compound & functional & remark & unrelaxed work of separation [J m⁻²] \\
\hline
crystalline HfNbC2/a-ZrO2, with 2 O/nm² at the interface & ML-DFT-r2SCAN & a learned potential made the glass & 4.02 \\
Zr3Nb/a-Al2O3 & ML-DFT-r2SCAN & a learned potential made the glass & 3.69 \\
crystalline Nb3ScC4/a-Al2O3, with 4.5 O/nm² at the interface & ML-DFT-r2SCAN & a learned potential made the glass & 2.54 \\
Ti3V/a-SiO2 & ML-DFT-r2SCAN & a learned potential made the glass & 3.43 \\
crystalline Nb3Au/a-Al2O3 & ML-DFT-r2SCAN & a learned potential made the glass & 2.66 \\
largely disordered Pb3Zr/a-ZrO2 & ML-DFT-r2SCAN & a learned potential made the glass & 1.40 \\
HfRh/a-Al2O3 & ML-DFT-r2SCAN & a learned potential made the glass & 2.95 \\
crystalline NbTi on amorphous HfO2 & ML-DFT-r2SCAN & a learned potential made the glass & 3.78 \\
Ti3Sc/a-Al2O3 & ML-DFT-r2SCAN & a learned potential made the glass & 4.33 \\
crystalline Pt3MoN4/a-HfO2 & ML-DFT-r2SCAN & a learned potential made the glass & 2.00 \\
crystalline TiAlN2 on amorphous Al2O3 with 4.5 O/nm² between them & ML-DFT-r2SCAN & a learned potential made the glass & 4.66 \\
InSi3/a-HfO2 & ML-DFT-r2SCAN & a learned potential made the glass & 1.45 \\
crystalline Be on amorphous ZrO2 & ML-DFT-r2SCAN & a learned potential made the glass & 2.25 \\
BaAg on amorphous ZrO2 & ML-DFT-r2SCAN & a learned potential made the glass & 2.37 \\
Co3Hf/a-SiO2 & ML-DFT-r2SCAN & a learned potential made the glass & 1.82 \\
crystalline TiW on amorphous HfSiO4 & ML-DFT-r2SCAN & a learned potential made the glass & 2.83 \\
Cd3Mg/a-Al2O3 & ML-DFT-r2SCAN & a learned potential made the glass & 1.06 \\
largely disordered AlPd/a-ZrO2 & ML-DFT-r2SCAN & a learned potential made the glass & 2.19 \\
Al3Cu on amorphous ZrO2 & ML-DFT-r2SCAN & a learned potential made the glass & 1.96 \\
Ti3Co/a-ZrO2 & ML-DFT-r2SCAN & a learned potential made the glass & 4.21 \\
AuLa/a-Al2O3 & ML-DFT-r2SCAN & a learned potential made the glass & 2.47 \\
CuTa on amorphous HfO2 & ML-DFT-r2SCAN & a learned potential made the glass & 1.99 \\
MoOs on amorphous ZrO2 with 2 O/nm² between them & ML-DFT-r2SCAN & a learned potential made the glass & 3.12 \\
crystalline Nb3YN4/a-HfSiO4 & ML-DFT-r2SCAN & a learned potential made the glass & 1.38 \\
Cr3Nb/a-HfO2 & ML-DFT-r2SCAN & a learned potential made the glass & 3.07 \\
crystalline Ru3Cr/a-ZrO2 & ML-DFT-r2SCAN & a learned potential made the glass & 2.14 \\
GaCa/a-HfO2 & ML-DFT-r2SCAN & a learned potential made the glass & 2.56 \\
crystalline NiRu/a-HfSiO4 & ML-DFT-r2SCAN & a learned potential made the glass & 0.96 \\
largely disordered NbY on amorphous ZrO2 with 4.5 O/nm² between them & ML-DFT-r2SCAN & a learned potential made the glass & 4.41 \\
BaMn on amorphous Al2O3 with 2 O/nm² between them & ML-DFT-r2SCAN & a learned potential made the glass & 2.19 \\
crystalline AgZr/a-SiO2 & ML-DFT-r2SCAN & a learned potential made the glass & 1.52 \\
crystalline Mo3Ru/a-Al2O3, with 2 O/nm² at the interface & ML-DFT-r2SCAN & a learned potential made the glass & 2.18 \\